Within ML-DFT (r2SCAN), Sc6IrCu2 (space group Immm) is found to have a plasma energy ħω_p of 1.61 eV. Within ML-DFT (r2SCAN), Zr8Zn3InRe2Rh2 (space group P4/nbm) is found to have a plasma energy ħω_p of 2.72 eV. Within ML-DFT (r2SCAN), Ta2Ti7Al7Ir2 (space group P42/mmc) is found to have a plasma energy ħω_p of 1.92 eV. CaMg2Pd4Sn (space group R-3m) was studied in ML-DFT (r2SCAN), where its plasma energy ħω_p equals 5.54 eV. Au4PdAg3 (space group P4/mmm) was studied in ML-DFT (r2SCAN), where its plasma energy ħω_p equals 7.14 eV. Within ML-DFT (r2SCAN), Ca6Ir2Ag (space group Immm) is found to have a plasma energy ħω_p of 2.27 eV. InAgZn14 (space group P2_1/c) was studied in ML-DFT (r2SCAN), where its plasma energy ħω_p equals 6.60 eV. Within ML-DFT (r2SCAN), Sr3Al2SnSb (space group I-4m2) is found to have a plasma energy ħω_p of 2.37 eV. Within ML-r2SCAN+rVV10, KLiPt3Zn2Ga3 (space group P4/nmm) is found to have a plasma energy ħω_p of 5.20 eV. Within ML-DFT (r2SCAN), MnGa3Fe2Pt7 (space group F-43m) is found to have a plasma energy ħω_p of 4.07 eV. Within ML-DFT (r2SCAN), Y2FeGe6 (space group Amm2) is found to have a plasma energy ħω_p of 3.18 eV. Within ML-DFT (r2SCAN), ScFeMnPt (space group F-43m) is found to have a plasma energy ħω_p of 3.97 eV.